The reference value for the ML-estimated elastic constant C12 of thallium calcium fluoride (TlCaF3) is 19 GPa.